Learned estimates of DFT results for known or invented materials (not simulated directly)

[ML-r2SCAN] tetragonal Zr5AuP5(112) slab in P4/mmm, #123: surface energy = 1.19 J/m2